compound & symmetry & method & intensity reflection coefficient at 650 nm [%] \\
\hline
Ba14Y3Ga8As7P7N & P21/m & ML-r2SCAN+rVV10 & 33.3 \\
Hf3PAl3Ge2 & Cmcm & ML-r²SCAN & 54.6 \\
SrAg2As2 & P4/nmm & ML-r²SCAN & 33.2 \\
BaScAlAg3SnRu & P1 & ML-r²SCAN & 51.2 \\